Surrogate-model predictions

With ML-predicted HSE06, we obtain for a nearest-neighbor pair of interstitial O and Fe on the Si site in diamond cubic Si (Fd-3m) (remark: shallow levels aren't counted) a transition level above valence band (+1/0) of 0.28 eV.
With surrogate HSE06, we obtain for the nearest-neighbour configuration of one Zr atom in place of a host Al atom and Cu on the Al sublattice in alpha-Al2O3 (R-3c) (remark: shallow levels aren't counted) a transition level for -2/-3 relative to the VBM of 8.01 eV.
With ML-predicted HSE06, we obtain for substitutional P on the Hf site with substitutional C on the Zr site as its nearest neighbour in Hf0.5Zr0.5O2 in hafnia's polar orthorhombic form, with Hf and Zr in alternate (001) planes (remark: shallow levels aren't counted) a (+4/+3) level measured from the valence band maximum of 0.47 eV.
Calculations on the V_O-C_i complex in anatase TiO2 (I41/amd) with ML-HSE06 (remark: shallow levels aren't counted) yield a transition level above valence band (+6/+4) of 2.52 eV.